Learned estimates of DFT results for real and hypothetical materials:

[ML-r2SCAN+rVV10 with HSE06 band edges] film of ZrAl3 (001) (I4/mmm) on ZnSe2 (100) (Pa-3) (remark: this method failed a lab check): n-type SBH = 1.3 eV
[ML-r2SCAN+rVV10 with HSE06 band edges] film of W (110) (Pm-3n) on LaOS (110) (Cmce), lattice match 2 (remark: this method failed a lab check): n-type SBH = 1.3 eV
[ML-r2SCAN+rVV10 with HSE06 band edges] film of Fe3Si (110) (Fm-3m) on Al2O3 (100) (C2/m) (remark: this method failed a lab check): n-type SBH = 2.5 eV
[ML-r2SCAN+rVV10 with HSE06 band edges] film of Ta2Se3 (10-1) (P2_1/m) on KZnF3 (100) (Pm-3m) (remark: this method failed a lab check): n-type SBH = 2.9 eV
[ML-r2SCAN+rVV10 with HSE06 band edges] film of Ta2N (0001) (P-31m) on AlInN2 (010) (Pmc2_1) [wurtzite (10-10)] (remark: this method failed a lab check): n-type SBH = 0.4 eV
[ML-r2SCAN+rVV10 with HSE06 band edges] film of TaSi2 (10-11) (P6_422) on YAlO3 (001) (Pnma) (remark: this method failed a lab check): n-type SBH = 3.1 eV
[ML-r2SCAN+rVV10 with HSE06 band edges] film of Ti2AlN (0001) (P6_3/mmc) on CaO2H2 (0001) (P-3m1) (remark: this method failed a lab check): n-type SBH = 1.5 eV
[ML-r2SCAN+rVV10 with HSE06 band edges] P63/mmc Ru(0001) on P63/mmc Sc2O2S(0001) (remark: this method failed a lab check): n-type SBH = 1.3 eV
[ML-r2SCAN+rVV10 with HSE06 band edges] film of TiAl3 (001) (I4/mmm) on AlInN2 (010) (Pmc2_1) [wurtzite (10-10)] (remark: this method failed a lab check): n-type SBH = 0.4 eV
[ML-r2SCAN+rVV10 with HSE06 band edges] film of HfB2 (0001) (P6/mmm) on Li2Te (111) (Fm-3m) (remark: this method failed a lab check): n-type SBH = 0.9 eV
[ML-r2SCAN+rVV10 with HSE06 band edges] film of TaNi3 (001) (Pmmn) on BP (110) (F-43m) (remark: this method failed a lab check): n-type SBH = 1.3 eV
[ML-r2SCAN+rVV10 with HSE06 band edges] P63/mmc C(0001) on R-3c NaNO3(0001) (remark: this method failed a lab check): n-type SBH = 1.4 eV
[ML-r2SCAN+rVV10 with HSE06 band edges] Fm-3m Rh2P(111) on Ibam SiS2(110) (remark: this method failed a lab check): n-type SBH = 1.0 eV
[ML-r2SCAN+rVV10 with HSE06 band edges] Fm-3m Pt(100) on I-42d ZnSiAs2(100) (remark: this method failed a lab check): n-type SBH = 1.3 eV
[ML-r2SCAN+rVV10 with HSE06 band edges] Immm Nb3B4(001) on F-43m CuI(110) (remark: this method failed a lab check): n-type SBH = 1.3 eV
[ML-r2SCAN+rVV10 with HSE06 band edges] film of Ta4N5 (100) (I4/m) on BN (0001) (P6_3/mmc) (remark: this method failed a lab check): n-type SBH = 1.7 eV
[ML-r2SCAN+rVV10 with HSE06 band edges] P6/mmm BaAg5(11-21) on F-43m GaAs(110) (remark: this method failed a lab check): n-type SBH = 0.9 eV
[ML-r2SCAN+rVV10 with HSE06 band edges] film of HfC (100) (Fm-3m) on Sb2TeSe2 (0001) (R3m) (remark: this method failed a lab check): n-type SBH = -0.2 eV
[ML-r2SCAN+rVV10 with HSE06 band edges] film of TiN (100) (Fm-3m) on ZrO2 (210) (Pca2_1) (remark: this method failed a lab check): n-type SBH = 1.2 eV
[ML-r2SCAN+rVV10 with HSE06 band edges] film of MgCu2 (110) (Fd-3m) on Na2O (110) (Fm-3m) (remark: this method failed a lab check): n-type SBH = 0.4 eV
[ML-r2SCAN+rVV10 with HSE06 band edges] film of TiO (20-1) (C2/m) on SrZrO3 (100) (Pm-3m) (remark: this method failed a lab check): n-type SBH = 0.6 eV
[ML-r2SCAN+rVV10 with HSE06 band edges] Pm-3m NiAl(110) on P-3m1 PtS2(0001) (remark: this method failed a lab check): n-type SBH = 0.6 eV
[ML-r2SCAN+rVV10 with HSE06 band edges] film of Pt (100) (Fm-3m) on SrMnO3 (100) (Pm-3m) (remark: this method failed a lab check): n-type SBH = 0.3 eV
[ML-r2SCAN+rVV10 with HSE06 band edges] film of FeNi3 (100) (Pm-3m) on Ag2GeS3 (100) (Cmc2_1) (remark: this method failed a lab check): n-type SBH = 0.6 eV